Estimated by a model fitted to DFT

With ML-HSE06, we obtain for a vacancy of O next to interstitial Na in monoclinic HfO2 in P21/c (remark: shallow levels aren't counted) a 0/-1 ionization level above the VBM of 5.18 eV.

Calculations on Fe substituting for Al next to a Cu interstitial in α-Al2O3 with surrogate HSE06 (remark: shallow levels aren't counted) yield a 0/-1 level, VBM-referenced of 6.66 eV.

With ML-estimated HSE06, we obtain for the nearest-neighbour configuration of Ge at a site normally held by Zr and an interstitial Na atom in monoclinic ZrO2 in P21/c a fixed-charge binding energy (q = +1) of 0.53 eV.

With ML-estimated HSE06, we obtain for the first-neighbour pair formed by the N-on-As substitution and the Ge_Ga substitutional defect in zinc-blende GaAs a pair binding energy at total charge -1 of 0.27 eV.

Calculations on the first-neighbour pair formed by an interstitial Cl atom and Ti substituting for Ge in alpha-quartz GeO2 in P3121 with ML-HSE06 yield a fixed-charge binding energy (q = -1) of 0.7 eV.

With surrogate HSE06, we obtain for Zn replacing a B atom next to a F_i interstitial in h-BN in P63/mmc (remark: shallow levels aren't counted) a ε(0/-1) above the valence band maximum of 2 eV.

With estimated HSE06, we obtain for Bi_i(+1) in Y3Al5O12 in Ia-3d (garnet) a migration energy of 0.92 eV.

Calculations on a complex of Lu replacing a Sc atom and Mg substituting for Sc in cubic Sc2O3 in Ia-3 with ML-HSE06 (remark: shallow levels aren't counted) yield a transition level below conduction band (+1/0) of 4.97 eV.

With ML-predicted HSE06, we obtain for Bi on C's site next to Ge on Si's site in 4H-SiC a complex binding energy with E_F at the conduction band's bottom of -0.03 eV.

Calculations on the As_O substitutional defect in the first coordination shell of a single Al atom replacing Ti in tetragonal SrTiO3 with surrogate HSE06 yield a binding energy of the neutral pair of 2.1 eV.

Calculations on the Mn_Ga-Zn_Ga pair in wurtzite GaN with ML-HSE06 yield an equilibrium binding energy at the conduction band's bottom of -0.48 eV.

Calculations on a nearest-neighbor pair of a Cl interstitial and Sr replacing a La atom in hexagonal La2O3 with surrogate HSE06 yield a binding energy (positive if they attract) (Sr_La(-1) + Cl_i(+1) → Sr_La–Cl_i(0)) of 0.42 eV.

Calculations on the vanadium interstitial complexed with a substitutional P impurity in Si with ML-estimated HSE06 yield a pair binding energy for neutral defects (positive = bound) of 0.51 eV.

With estimated HSE06, we obtain for a complex of Br in place of one Te atom and a Ti atom occupying a Cd site in zinc-blende CdTe a binding energy (Fermi level at the conduction band's bottom) of 0.35 eV.

Calculations on the Zn monovacancy as a nearest neighbour of the Be-on-Zn substitution in B4 ZnO with estimated HSE06 yield a binding energy (positive if they attract) (Be_Zn(0) + v_Zn(-1) → Be_Zn–v_Zn(-1)) of 0.46 eV.

With estimated HSE06, we obtain for a complex of one Mo atom in place of a host In atom and Se on the As sublattice at nearest-neighbour separation in In0.5Ga0.5As, with In and Ga in alternate (001) planes (the real alloy is mostly random) a binding energy with the Fermi level at the conduction band's bottom of 0.16 eV.

Calculations on a missing Hf atom beside La replacing a Zr atom in HfZrO4 in Pc (an ordered alloy) with ML-predicted HSE06 (remark: shallow levels aren't counted) yield a 0/-1 charge-state transition energy above the VBM of 1.08 eV.

Calculations on Ru_i, q = +2 in zinc-blende GaSb with ML-predicted r2SCAN yield a hopping barrier for long-range diffusion of 0.93 eV.

Calculations on Se(i)^0 in bixbyite Y2O3 with ML-predicted r2SCAN yield a migration energy of 1.13 eV.

With ML-estimated HSE06, we obtain for the first-neighbour pair formed by substitutional Mg on the Si site and a single Ni atom replacing Zr in zircon, ZrSiO4 a binding energy for all-neutral constituents of 1.5 eV.

Calculations on Cr atom at an interstitial site in the +2 charge state in ZnSe (zinc-blende) with ML-predicted r2SCAN yield a migration enthalpy of 0.66 eV.

With estimated HSE06, we obtain for the first-neighbour pair formed by substitutional Sn on the Si site and P substituting for Si in β-Si3N4 a complex binding energy with E_F at the conduction band's bottom of -1.33 eV.

With surrogate HSE06, we obtain for a single O vacancy and the Cu interstitial side by side in low quartz (SiO2) a charge-conserving binding energy for v_O(0) + Cu_i(+1) → v_O–Cu_i(+1) of 0.85 eV.

Calculations on a Ga_Cu substitution next to Mn at a Cu site in cuprite (Cu2O) with ML-HSE06 (remark: shallow levels aren't counted) yield a +1/0 thermodynamic level below the CBM of 0.53 eV.